## HoTaF8 (space group Cccm), (011) face, from the bulk band edges
ML-HSE06 results
remark: 4f levels left out
ionization potential: 11.77 eV

## TlAgMgCdSe4 (space group Pc), (100) face, from the bulk band edges
ML-r2SCAN+rVV10 results
ionization potential: 5.92 eV